Surrogate-model predictions

ML-estimated r²SCAN+rVV10 gives B₁₃C₂(0001) (R3̄m) on a ThOTe(001) (P4/nmm) substrate (remark: this method failed a lab check: work of separation) a work of separation of 0.79 J/m². ML-estimated r²SCAN+rVV10 gives Pm-3m RuAl(110) on F-43m BAs(110) (remark: this method failed a lab check: work of separation) a work of separation of 2.87 J/m². ML-estimated r²SCAN+rVV10 gives NbTe₄(100) (P4/mcc) on a Ni₃S₂(011̄2) (R32) substrate a work of separation of 1.25 J/m². ML-estimated r²SCAN+rVV10 gives YCo₅(0001) (P6/mmm) on an InP(100) (F4̄3m) substrate (remark: this method failed a lab check: work of separation) a work of separation of 2.65 J/m². ML-estimated r²SCAN+rVV10 gives P4/mbm YB4(100) on P63/mmc Be(0001) a work of separation of 2.1 J/m². ML-estimated r²SCAN+rVV10 gives B(011̄2) (R3̄m) on an AgYTe₂(001) (P4̄2₁m) substrate a work of separation of 1.7 J/m². ML-estimated r²SCAN+rVV10 gives Pm-3m ZrRu(110) on Pnma FeB(001) a work of separation of 3.83 J/m². ML-estimated r²SCAN+rVV10 predicts that CuI(100) (F4̄3m) on a Sr₂In₂O₅(100) (Ima2) substrate has a work of separation of 1.66 J/m². ML-estimated r²SCAN+rVV10 predicts that Fm-3m ZrC(100) on Fm-3m Pd(111) has a work of separation of 3.2 J/m². ML-estimated r²SCAN+rVV10 gives Pt₆Si₅(001) (P2₁/m) on a SrS(100) (Fm3̄m) substrate (remark: this method failed a lab check: work of separation) a work of separation of 1.01 J/m². ML-estimated r²SCAN+rVV10 predicts that R-3c Ga2O3(01-12) on Fd-3m Gd2Ti2O7(100) has a work of separation of 1.53 J/m². ML-estimated r²SCAN+rVV10 predicts that DyH₂(111) (Fm3̄m) on a Tm₂O₂S(0001) (P3̄m1) substrate (remark: this method failed a lab check: work of separation) has a work of separation of 2.35 J/m². ML-estimated r²SCAN+rVV10 gives ScNi₂(111) (Fd3̄m) on a MoO₂(101̄) (P2₁/c) substrate a work of separation of 3.35 J/m². ML-estimated r²SCAN+rVV10 gives Ti₂AlN(0001) (P6₃/mmc) on a Nb₃Sn(110) (Pm3̄n) substrate a work of separation of 4.07 J/m². ML-estimated r²SCAN+rVV10 predicts that Pd(001) bonded to ZrN(001) (remark: this method has passed no lab check, and failed one on pairs that react) has a work of separation of 3.55 J/m². ML-estimated r²SCAN+rVV10 predicts that NiAl(111) (Pm3̄m) on a Nd₂O₂S(0001) (P3̄m1) substrate (remark: this method failed a lab check: work of separation) has a work of separation of 2.23 J/m².